The following values are all machine-learning estimates of the named functional's results, rather than calculations or measurements. Some random noise has been added.

With ML-estimated HSE06, the pairing energy (neutral defects, positive means attraction) for Al on Si's site next to Zr on Ge's site in zinc-blende SiGe (F-43m, an ordered alloy) is 0.22 eV.
The ML-estimated HSE06 prediction for the E_bind (neutral defects, positive means attraction) of Mo at a substitutional site neighboring Zn at a substitutional site in α-Ge is 0.0 eV.
Based on ML-estimated HSE06, the Eb (neutral pair from neutral constituents, > 0 is attractive) for Cr on Ge's site next to interstitial Cr in zinc-blende SiGe (F-43m, an ordered alloy) is estimated at about 2.9 eV.
If ML-estimated HSE06 is used for a defect pair of fluorine at the silicon position and zirconium at the silicon position (FSi–ZrSi) in zinc-blende Si0.5Ge0.5 (ordered mixed crystal), the resulting binding energy Eb (positive means attraction) for neutral pair from neutral constituents is 2.04 eV.
ML-estimated HSE06 predicts the binding energy of the added interstitial for the defect in Si-I made by adding an interstitial Au atom to a single P2V defect (remark: all defects neutral) to be 4.95 eV.
Within the ML-estimated HSE06 approximation, the binding energy of the added interstitial for a complex of one vacancy and one Ga on adjoining lattice sites in silicon-I after capturing an extra Hf atom between lattice sites (remark: all defects neutral) takes the value about 2.93 eV.
Modelling interstitial W bound to the vacancy-dopant cluster Bi3V in diamond-cubic germanium with ML-estimated HSE06, one finds that the sequential binding energy (energy with which the preformed neutral cluster holds one further neutral interstitial) is 1.11 eV.
The value we adopt for the ML-estimated HSE06 interstitial trapping energy of a complex of one vacancy and three In on adjoining lattice sites in diamond-cubic Ge (Fd-3m) with an extra C atom between lattice sites attached (remark: all defects neutral) is 4.0 eV.
